Calculated results with some random noise added

- corundum (Al<sub>2</sub>O<sub>3</sub>), complex formed by calcium on the aluminum site and gallium on the aluminum site: approximate HSE06 complex binding energy (> 0 is attractive) for (Ca<sub>Al</sub>-Ga<sub>Al</sub>)<sup>-1</sup> from Ca<sub>Al</sub><sup>-1</sup> + Ga<sub>Al</sub><sup>0</sup> 0.15 eV
- monoclinic ZrO<sub>2</sub>, complex formed by nitrogen on the oxygen site and scandium on the zirconium site: approximate HSE06 (remark: N_O–Sc_Zr(0) is lower with its parts further apart) complex binding energy (> 0 is attractive) for neutral defects 1.6 eV
- wurtzite GaN [P63mc], As on N's site next to Sc on Ga's site: approximate HSE06 trap level E<sub>t</sub> − E<sub>v</sub> (0/+1) 0.33 eV
- ferroelectric orthorhombic HfO<sub>2</sub>, complex formed by nitrogen on the oxygen site and silicon on the hafnium site: approximate HSE06 complex binding energy (> 0 is attractive) for neutral defects 0.48 eV
- quartz (SiO<sub>2</sub>) [No. 154], complex formed by gallium on the silicon site and lithium in an interstitial position: approximate HSE06 (remark: Ga_Si–Li_i can rearrange into a lower defect) complex binding energy (> 0 is attractive) for p-type limit, E<sub>F</sub> = E<sub>v</sub> 0.08 eV
- anatase (TiO<sub>2</sub>), complex formed by fluorine on the oxygen site and magnesium on the titanium site: approximate HSE06 complex binding energy (> 0 is attractive) for neutral defects 2.58 eV
- GaSb-I, gallium–antimony divacancy: approximate HSE06 (remark: v_Sb can rearrange into a lower defect) complex binding energy (> 0 is attractive) for (V<sub>Ga</sub>-V<sub>Sb</sub>)<sup>0</sup> from V<sub>Ga</sub><sup>-1</sup> + V<sub>Sb</sub><sup>+1</sup> 2 eV
- Ni [No. 225], vacancy-mediated ruthenium diffusion on the nickel sublattice, fcc: approximate r2SCAN migration barrier in all three dimensions 1.44 eV
- cubic Y<sub>2</sub>O<sub>3</sub>, complex formed by nitrogen on the oxygen site and hydrogen in an interstitial position: approximate HSE06 complex binding energy (> 0 is attractive) for (N<sub>O</sub>-H<sub>i</sub>)<sup>0</sup> from N<sub>O</sub><sup>-1</sup> + H<sub>i</sub><sup>+1</sup> 1.61 eV
- zircon-type HfSiO<sub>4</sub>, complex formed by boron on the silicon site and lanthanum on the hafnium site: approximate HSE06 (remark: the host may rearrange around B_Si–La_Hf(+1)) trap level E<sub>t</sub> − E<sub>v</sub> (0/+1) 0.74 eV
- beta-Ga2O3 [C2/m], S on O's site next to a vacancy of O: approximate HSE06 (remark: S_O–v_O(+6) may not be converged; the host may rearrange around S_O–v_O(+6)) trap level E<sub>t</sub> − E<sub>v</sub> (+4/+6) 0.73 eV
- wurtzite AlN [No. 186], complex formed by boron on the aluminum site and carbon on the nitrogen site: approximate HSE06 (remark: B_Al–C_N(+3) has rearranged away from the named sites) trap level E<sub>t</sub> − E<sub>v</sub> (+2/+3) 1.18 eV
- cassiterite (SnO<sub>2</sub>), complex formed by nitrogen on the oxygen site and tantalum on the tin site: approximate HSE06 complex binding energy (> 0 is attractive) for (N<sub>O</sub>-Ta<sub>Sn</sub>)<sup>0</sup> from N<sub>O</sub><sup>-1</sup> + Ta<sub>Sn</sub><sup>+1</sup> 0.69 eV
- A-type La<sub>2</sub>O<sub>3</sub>, complex formed by a vacancy on the lanthanum sublattice and hydrogen in an interstitial position: approximate HSE06 complex binding energy (> 0 is attractive) for E<sub>F</sub> = E<sub>v</sub> + E<sub>g</sub>/2 1.46 eV
- CuAu-I ordered In<sub>0.5</sub>Ga<sub>0.5</sub>As [No. 115], complex formed by tellurium on the arsenic site and a vacancy on the gallium sublattice, ordered arrangement of the alloy atoms: approximate HSE06 trap level E<sub>t</sub> − E<sub>v</sub> (-2/-1) 0.6 eV
- Si2N2O [Cmc21], Ar migration by the interstitial mechanism, orthorhombic, charge 0: approximate r2SCAN energy barrier for migration along [0 0 1] 0.55 eV
- c-Si, complex formed by carbon on a lattice site and carbon on a lattice site: approximate HSE06 complex binding energy (> 0 is attractive) for (C<sub>Si</sub>-C<sub>Si</sub>)<sup>-2</sup> from C<sub>Si</sub><sup>0</sup> + C<sub>Si</sub><sup>0</sup> + 2 e⁻ -0.67 eV
- SiC [No. 216], chromium interstitial migration, 3C, 1+ charge state, unpaired electrons: 5: approximate r2SCAN migration barrier in all three dimensions 3.17 eV
- tetragonal SrTiO3 [I4/mcm], vacancy of O next to a vacancy of Sr: approximate HSE06 (remark: sensitive to the host's soft mode; the perfect host can distort, which the reference lacks) complex binding energy (> 0 is attractive) for (V<sub>O</sub>-V<sub>Sr</sub>)<sup>0</sup> from V<sub>O</sub><sup>+2</sup> + V<sub>Sr</sub><sup>-2</sup> 0.13 eV
- NiSi [No. 62], vacancy-mediated chromium diffusion on the nickel sublattice, orthorhombic: approximate r2SCAN energy barrier for migration along [0 1 0] 2.34 eV
- α-BeO, fluorine on the oxygen site: approximate HSE06 (remark: some electrons of F_O(-3) may be the host's own) trap level E<sub>t</sub> − E<sub>v</sub> (-3/-1) 8.99 eV
- cubic GaAs, complex formed by nitrogen on the arsenic site and a vacancy on the arsenic sublattice: approximate HSE06 (remark: N_As–v_As(-3) can rearrange into a lower defect; N_As–v_As can rearrange into a lower defect; at or just beyond a band edge in HSE06) trap level E<sub>t</sub> − E<sub>v</sub> (-3/-1) 1.06 eV
- wurtzite ZnO, complex formed by silicon on the zinc site and hydrogen in an interstitial position: approximate HSE06 complex binding energy (> 0 is attractive) for n-type limit, E<sub>F</sub> = E<sub>c</sub> -0.68 eV
- InGaZnO<sub>4</sub> [No. 10], complex formed by magnesium on the zinc site and silicon on the gallium site, ordered arrangement of the alloy atoms: approximate HSE06 complex binding energy (> 0 is attractive) for (Mg<sub>Zn</sub>-Si<sub>Ga</sub>)<sup>+1</sup> from Mg<sub>Zn</sub><sup>0</sup> + Si<sub>Ga</sub><sup>+1</sup> -0.24 eV
- fluorite CaF<sub>2</sub>, complex formed by lanthanum on the calcium site and sodium on the calcium site: approximate HSE06 (remark: the host may rearrange around La_Ca–Na_Ca(-2); the host may rearrange around La_Ca(-1)) complex binding energy (> 0 is attractive) for (La<sub>Ca</sub>-Na<sub>Ca</sub>)<sup>-2</sup> from La<sub>Ca</sub><sup>-1</sup> + Na<sub>Ca</sub><sup>-1</sup> -0.22 eV
- ZnSe [F-43m], In migration by the interstitial mechanism, zinc-blende, charge +1: approximate r2SCAN migration barrier in all three dimensions 0.66 eV
- ordered Si<sub>0.5</sub>Ge<sub>0.5</sub> [No. 216], platinum interstitial migration, ordered zinc-blende, neutral charge state: approximate r2SCAN migration barrier in all three dimensions 0.3 eV
- β-Si<sub>3</sub>N<sub>4</sub>, boron on the silicon site: approximate HSE06 trap level E<sub>t</sub> − E<sub>v</sub> (-1/0) 0.32 eV
- zinc-blende GaP, complex formed by oxygen on the phosphorus site and silicon on the gallium site: approximate HSE06 (remark: O_P–Si_Ga(-2) has rearranged away from the named sites) complex binding energy (> 0 is attractive) for (O<sub>P</sub>-Si<sub>Ga</sub>)<sup>-2</sup> from O<sub>P</sub><sup>-1</sup> + Si<sub>Ga</sub><sup>+1</sup> + 2 e⁻ 1.25 eV
- molybdenite (MoS<sub>2</sub>) [No. 194], complex formed by chlorine on the sulfur site and a vacancy on the molybdenum sublattice: approximate HSE06 complex binding energy (> 0 is attractive) for (Cl<sub>S</sub>-V<sub>Mo</sub>)<sup>-1</sup> from Cl<sub>S</sub><sup>+1</sup> + V<sub>Mo</sub><sup>-2</sup> 1.91 eV
- cubic CdTe, complex formed by arsenic on the tellurium site and a vacancy on the cadmium sublattice: approximate HSE06 (remark: As_Te–v_Cd(+3) can rearrange into a lower defect; As_Te–v_Cd can rearrange into a lower defect; the host may rearrange around As_Te(+1)) complex binding energy (> 0 is attractive) for (As<sub>Te</sub>-V<sub>Cd</sub>)<sup>+3</sup> from As<sub>Te</sub><sup>+1</sup> + V<sub>Cd</sub><sup>0</sup> + 2 h⁺ 2.52 eV
- In<sub>2</sub>O<sub>3</sub> [No. 206], gallium interstitial migration, bixbyite, 3+ charge state: approximate HSE06 migration barrier in all three dimensions 1.05 eV